ML-r2SCAN predicts that tetragonal ScAsS (P4/nmm) has a bulk modulus divided by modulus of rigidity of 1.7.
ML-r2SCAN predicts that tetragonal Zn₈Cu₄Hf (I4/mmm) has a maximum Drude plasma frequency of 5.0 eV.
ML-r2SCAN gives tetragonal Pd₃Sn₂InScZrTh₂ (P4/mmm) a position of the reflectivity dip of 520 nm.
ML-r2SCAN predicts that monoclinic Tl₂Pu₃EuAc₆O₂₄ (P2/m) has a binding energy per atom relative to free atoms (SOC included) of 5.7 eV per atom.
ML-r2SCAN predicts that Sr4Mn3SnF24 (R-3m) has a bandwidth of the spin-wave dispersion of 1.7 meV.
ML-r2SCAN gives trigonal Al₄Co₃Mn (P3m1) a reflectance at the dip minimum of 41 %.
ML-r²SCAN+rVV10 with HSE06 band edges gives the cubic ErSb(100)/cubic YN(100) interface (remark: this method failed a lab check; 4f levels left out) a hole barrier height of 1.0 eV.
ML-r2SCAN gives tetragonal MoBiNi₃Ca₆P (I4mm) a B of 50 GPa.
ML-r²SCAN with HSE06 band edges gives a V_Ba center in trigonal MgBa₃Si₂O₈ (P3̄) (in the growth limit that most favours this defect) (remark: further charges may be stable) an energy of formation for net charge +2 with the electron chemical potential at the VBM of 3.3 eV.
ML-HSE06 + SOC gives a ZnTe₀.₃₁₂₅S₀.₆₈₇₅/Al₀.₁₈₇₅Ga₀.₈₁₂₅As₀.₅₆₂₅Sb₀.₄₃₇₅ heterostructure, (110) orientation, at the in-plane lattice constant of ZnSe a predicted band gap Eg of ZnS₀.₆₈₇₅Te₀.₃₁₂₅ of 2.0 eV.
ML-r2SCAN predicts that rhombohedral SnCu₅Th (R3̄) has a reflectance at a wavelength of 650 nm of 65 %.
ML-r2SCAN predicts that tetragonal ordered Sn₀.₂₅Ge₀.₅Si₀.₂₅ (I4̄2d) has a maximum phonon wavenumber of 394 cm-1.
ML-r2SCAN predicts that cubic Be₅₂YLa₃ (Fm3̄c) has a second-order elastic constant C44 of 129 GPa.
ML-r2SCAN gives monoclinic Sc₂Co₆Mg (C2/m) a localised surface plasmon Q factor (−ε1/ε2) for 633 nm light of 0.2.
ML-r²SCAN+rVV10 and r²SCAN gives SrNiTe2 (Pnma) an intensity of the strongest infrared line of 129 km/mol.
ML-HSE06 predicts that orthorhombic Cs₂Se₃Pb (Pmma) has a predicted electronic band gap Eg with SOC included of 1.6 eV.